Estimates for ideal, clean interfaces

RuAl (110) deposited on ScNi$_2$ (110) | estimated r²SCAN+rVV10 | separation work 4.26 J m⁻²
Ta(110) on YTaO4(−111) (M′-fergusonite structure) | estimated r²SCAN+rVV10 (remark: this method failed a lab check: a work of adhesion's change between two substrates) | ideal work of separation (W$_{sep}$) 1.97 J m⁻²
Pm-3m YbPd(110) on Fm-3m Ni(110) | estimated r²SCAN+rVV10 | separation work 3.27 J m⁻²
WC (11$\bar{2}$0) deposited on InGaZnO$_4$ (11$\bar{2}$0) | estimated r²SCAN+rVV10 (remark: this method failed a lab check: work of separation) | separation work 2.54 J m⁻²
Co (0001) on top of Sr-terminated SrSnO$_3$ (010) | estimated r²SCAN+rVV10 (remark: this method failed a lab check: a work of adhesion's change between two substrates) | ideal work of separation (W$_{sep}$) 1.1 J m⁻²
Os (0001) deposited on MgSiN$_2$ (100) | estimated r²SCAN+rVV10 (remark: this method failed a lab check: work of separation) | separation work 2.48 J m⁻²
Im-3m Cs(100) on P63/mmc AuSn(10-10) | estimated r²SCAN+rVV10 | separation work 1.06 J m⁻²
Cmcm YSi(001) on R32 Ni3Se2(10-11) | estimated r²SCAN+rVV10 | separation work 1.8 J m⁻²
VH$_2$ (111) deposited on WN (0001) | estimated r²SCAN+rVV10 | separation work 5.18 J m⁻²
PtSn$_2$ (111) deposited on Pt (100) | estimated r²SCAN+rVV10 | separation work 2.93 J m⁻²
Pt (111) deposited on ScCl$_3$ (0001) | estimated r²SCAN+rVV10 (remark: this method failed a lab check: work of separation) | separation work 0.41 J m⁻²
P213 PtAl(100) on Fm-3m Ir(110) | estimated r²SCAN+rVV10 | separation work 3.89 J m⁻²
R-3m Ca2AsI(10-14) on F-43m ScNiBi(100) | estimated r²SCAN+rVV10 | separation work 1.44 J m⁻²
TiSi$_2$ (010) [Fddd] deposited on LaRh (010) | estimated r²SCAN+rVV10 | separation work 2.38 J m⁻²
NbAs$_2$ (20$\bar{1}$) deposited on Al (111) | estimated r²SCAN+rVV10 | separation work 1.83 J m⁻²
ZrSi (010) deposited on SrNb$_4$O$_6$ (001) | estimated r²SCAN+rVV10 | separation work 1.16 J m⁻²
cubic NbN (100) deposited on AgGaSe$_2$ (101) | estimated r²SCAN+rVV10 (remark: this method failed a lab check: work of separation) | separation work 1.18 J m⁻²
Zn$_2$SnO$_4$ (101) [spinel (111)] deposited on cubic ZrO$_2$ (111) | estimated r²SCAN+rVV10 | separation work 0.92 J m⁻²
P63/mcm Hf5Ge3(10-10) on P4/mmm FePt(001) | estimated r²SCAN+rVV10 | separation work 4.8 J m⁻²
I41md TaAs(103) on R3c BiAlO3(11-20) | estimated r²SCAN+rVV10 (remark: this method failed a lab check: work of separation) | separation work 1.35 J m⁻²
Ni$_3$Ge (111) deposited on LaPd$_3$ (111) | estimated r²SCAN+rVV10 | separation work 2.93 J m⁻²
CrB (010) deposited on MgCN$_2$ (11$\bar{2}$0) | estimated r²SCAN+rVV10 (remark: this method failed a lab check: work of separation) | separation work 1.52 J m⁻²
NiS (02$\bar{2}$1) deposited on CoGa (110) | estimated r²SCAN+rVV10 | separation work 1.94 J m⁻²
Fm-3m DyH2(111) on P6/mmm MgB2(10-10) | estimated r²SCAN+rVV10 | separation work 3.18 J m⁻²